At the ML-r2SCAN + spin-orbit coupling level, YNbSe2S2 (P-1, triclinic) shows an α (VB spin splitting) of 0.0000 eV Å.
At the ML-r2SCAN + spin-orbit coupling level, C22H16Sr2N6O8 (P-1, triclinic) shows an α (VB spin splitting) of 0.0000 eV Å.
According to ML-r2SCAN + spin-orbit coupling, NaScTe2 (R-3m, rhombohedral) has an α (VB spin splitting) of 0.0000 eV Å.
At the ML-r2SCAN + spin-orbit coupling level, SnSbO2Br (P21/m) shows an α (VB spin splitting) of 0.0000 eV Å.
According to ML-r2SCAN + spin-orbit coupling, ordered Cs0.5K1.5TlCl3 (C2/m, monoclinic) has an α (VB spin splitting) of 0.0000 eV Å.
At the ML-r2SCAN + spin-orbit coupling level, CaSbF5 (P2_1/c, monoclinic) shows an α (VB spin splitting) of 0.0000 eV Å.
At the ML-r2SCAN + spin-orbit coupling level, C22H28I2N4Ni (P-1, triclinic) shows an α (VB spin splitting) of 0.0000 eV Å.
According to ML-r2SCAN + spin-orbit coupling, Hg3GeS2F6 (P-3m1) has an α (VB spin splitting) of 0.0000 eV Å.
At the ML-r2SCAN + spin-orbit coupling level, SrCaB2O5 (Pbca) shows an α (VB spin splitting) of 0.0000 eV Å.
At the ML-r2SCAN + spin-orbit coupling level, Y(SH)S (P2_1/m, monoclinic) shows an α (VB spin splitting) of 0.0000 eV Å.
According to ML-r2SCAN + spin-orbit coupling, Ca2YAgTe4 (P2/m, monoclinic) has an α (VB spin splitting) of 0.0000 eV Å.
At the ML-r2SCAN + spin-orbit coupling level, Ra4PdO6 (R-3c, rhombohedral) shows an α (VB spin splitting) of 0.0000 eV Å.